Machine-learning estimates for real and hypothetical materials

* BiMg$_{2}$Se$_{3}$F (P2$_{1}$/c, #14), aluminum-on-magnesium substitution, in the growth that favours it most: ML-r²SCAN with HSE06 band edges (remark: further charges may be stable) formation energy with the Fermi level at midgap 0.30 eV
* MgZr$_{3}$C$_{2}$N$_{2}$ (R-3m, #166): ML-r2SCAN heat of formation -1.29 eV/atom
* tetragonal Ga$_{2}$AsP(100) [zincblende (110)]/cubic SrS(100) interface: ML-r²SCAN+rVV10 with HSE06 band edges VBO (Ga$_{2}$AsP − SrS) 1.22 eV
* Sr$_{5}$Ir$_{3}$O$_{12}$ (P-62m, #189), neutral iridium vacancy, Ir-rich: ML-r2SCAN defect formation enthalpy ΔH$_{f}$ 4.23 eV
* BaLa3Ta8 (P3m1): ML-r2SCAN predicted bandgap 0.00 eV
* ZrGe (Cmcm, #63), Ge$_\text{i}$ diffusion, path: the easiest: ML-r²SCAN on a learned potential's paths diffusion barrier 0.58 eV
* a-SiO$_{2}$/a-HfO$_{2}$ heterostructure with a ternary oxide interlayer of 50 cation% Be and 50 cation% P: ML-r2SCAN (remark: a learned potential made the glass; this method failed a lab check; the HfO2 is largely crystalline) V$_{th}$ shift -0.133 V
* monolayer arsenene on Ga(010): ML-r²SCAN+rVV10 with HSE06 band edges (remark: this method failed a lab check) Φ$_{Bn}$ 0.72 eV
* interface of InP with In$_{x}$Al$_{1-x}$As (x = 0.125), (001) orientation, at the in-plane lattice constant of In$_{0.25}$Al$_{0.75}$As: ML-HSE06 with spin–orbit coupling (remark: this method failed a lab check) CBO (In$_{0.125}$Al$_{0.875}$As − InP) 0.42 eV
* BeAu on c-BN(001): ML-r²SCAN with HSE06 band edges (remark: this method failed a lab check) Φ$_{Bn}$ 3.01 eV
* amorphous Ti–Si–Zr–O–N (28.5 at.% Ti, 6.2 at.% Si, 3.8 at.% Zr, 30.8 at.% O and 30.8 at.% N): ML-r²SCAN+rVV10 (remark: a learned potential made the glass) Young's modulus E 157 GPa
* orthorhombic MoP$_{2}$(010)/t-HfO$_{2}$(001) junction: ML-r²SCAN+rVV10 (remark: this method failed a lab check) work per unit area to separate the interface into two free surfaces 0.69 J m⁻²